Values estimated by a neural network for known or invented materials (not simulated directly):

Compound, Symmetry, Theory, Hole Frohlich coupling
Cu4TaNaTeS4, "R3m, no. 160", ML-DFT-r2SCAN, 0.4